Approximate values from a learned model.

## La2IrPdSi4 (space group No. 38)
ML-r²SCAN results
rms band velocity at the Fermi level: 5.37 ×10⁵ m/s

## Ti15Mn4Ru2 (space group No. 160)
ML-r²SCAN results
rms band velocity at the Fermi level: 1.48 ×10⁵ m/s

## Ca5PdPt4 (space group No. 123)
ML-r²SCAN results
rms band velocity at the Fermi level: 7.50 ×10⁵ m/s

## Cu4YSe4 (space group No. 121)
ML-r²SCAN results
rms band velocity at the Fermi level: 3.05 ×10⁵ m/s

## SmCdGa (space group P-62m)
ML-r²SCAN results
rms band velocity at the Fermi level: 4.12 ×10⁵ m/s

## LaRhGe (space group P4/mmm)
ML-r²SCAN results
rms band velocity at the Fermi level: 3.76 ×10⁵ m/s

## Mg5Ni4Ag (space group No. 123)
ML-r²SCAN results
rms band velocity at the Fermi level: 6.83 ×10⁵ m/s

## Y3Rh2Ni (space group No. 164)
ML-r²SCAN results
rms band velocity at the Fermi level: 5.49 ×10⁵ m/s

## LiRhPt4 (space group No. 123)
ML-r²SCAN results
rms band velocity at the Fermi level: 5.17 ×10⁵ m/s

## Ta5Ti14Mn13AlGa7 (space group No. 123)
ML-r²SCAN results
rms band velocity at the Fermi level: 2.47 ×10⁵ m/s

## InPt3 (space group P4/mmm)
ML-r²SCAN results
rms band velocity at the Fermi level: 4.26 ×10⁵ m/s

## LiRuSb (space group No. 129)
ML-r²SCAN results
rms band velocity at the Fermi level: 3.78 ×10⁵ m/s

## La2V4AuSb3 (space group P-4m2)
ML-r²SCAN results
rms band velocity at the Fermi level: 2.26 ×10⁵ m/s

## CoNi15Ge3Sb (space group No. 123)
ML-r²SCAN results
rms band velocity at the Fermi level: 1.77 ×10⁵ m/s

## Ca2AuMg (space group P4/mmm)
ML-r²SCAN results
rms band velocity at the Fermi level: 6.58 ×10⁵ m/s

## MnPd2As12 (space group No. 15)
ML-r²SCAN results
rms band velocity at the Fermi level: 3.54 ×10⁵ m/s

## ZnInPdRh (space group No. 139)
ML-r²SCAN results
rms band velocity at the Fermi level: 8.7 ×10⁵ m/s

## Pm3Au5 (space group No. 189)
ML-r²SCAN results
rms band velocity at the Fermi level: 4.33 ×10⁵ m/s

## ordered HfIn0.5Al1.5 (space group No. 166)
ML-r²SCAN results
rms band velocity at the Fermi level: 3.94 ×10⁵ m/s

## Y6Fe17IrPt3 (space group No. 47)
ML-r²SCAN results
rms band velocity at the Fermi level: 2.63 ×10⁵ m/s

## Mg3Ni2RhSn3 (space group No. 189)
ML-r²SCAN results
rms band velocity at the Fermi level: 5.65 ×10⁵ m/s

## InAg3Pt3Au4 (space group No. 26)
ML-r²SCAN results
rms band velocity at the Fermi level: 8.2 ×10⁵ m/s

## AgZr4Zn3 (space group No. 162)
ML-r²SCAN results
rms band velocity at the Fermi level: 2.55 ×10⁵ m/s

## ZrGeTe11AsIr4 (space group R3m)
ML-r²SCAN results
rms band velocity at the Fermi level: 2.93 ×10⁵ m/s

## SrAu2ZnIn (space group No. 119)
ML-r²SCAN results
rms band velocity at the Fermi level: 8.2 ×10⁵ m/s

## ZnIn4Sn2 (space group Cmmm)
ML-r2SCAN+rVV10 results
rms band velocity at the Fermi level: 11.7 ×10⁵ m/s

## In6Cu3Ni3Sn2Bi4 (space group No. 156)
ML-r²SCAN results
rms band velocity at the Fermi level: 7.41 ×10⁵ m/s

## SrCu5Al2 (space group No. 71)
ML-r²SCAN results
rms band velocity at the Fermi level: 7.26 ×10⁵ m/s

## TiFe7Ir12Rh12 (space group No. 139)
ML-r²SCAN results
rms band velocity at the Fermi level: 2.85 ×10⁵ m/s

## ScNi9Al2 (space group No. 123)
ML-r²SCAN results
rms band velocity at the Fermi level: 2.80 ×10⁵ m/s

## Ba2Ti3P6Pd4 (space group No. 164)
ML-r²SCAN results
rms band velocity at the Fermi level: 3.12 ×10⁵ m/s

## Li2TbCo4Sb36Ir8 (space group No. 204)
ML-r²SCAN results
rms band velocity at the Fermi level: 2.93 ×10⁵ m/s